# Properties predicted by machine learning for known or invented materials

## GeO(O2) in C2/c
ML-HSE06, on the structure from r2SCAN results
optical dielectric constant ε∞ calculated with HSE06: 2.80

## amorphous Zn71W19Ge10 oxide
ML-r2SCAN with HSE06's shift results
remark: a learned potential made the glass; this method failed a lab check
estimated optical gap E_opt from Tauc extrapolation: 3.68 eV

## film of amorphous La0.7Zr0.3O1.65 on InGaAs2
ML-r2SCAN with hybrid band edges results
remark: a learned potential made the glass; this method failed a lab check
ΔEc (La0.7Zr0.3O1.65 relative to InGaAs2): 2.78 eV

## B4AsF9 in Pnma
ML-r2SCAN meta-GGA results
G: 4.17 GPa

## Lu in contact with amorphous HfSiO4
ML-r2SCAN meta-GGA results
remark: a learned potential made the glass; this method failed a lab check
EWF: 3.71 eV

## NbFe32MoO39 in No. 12
ML-HSE06 hybrid DFT results
estimated band gap: 1.17 eV

## LuAu2 in I4/mmm
ML-r2SCAN meta-GGA results
plasma energy: 5.23 eV

## melt-quenched amorphous Hf0.73Al0.27O1.05N0.54
ML-r2SCAN+rVV10 results
remark: a learned potential made the glass
tensile modulus: 166 GPa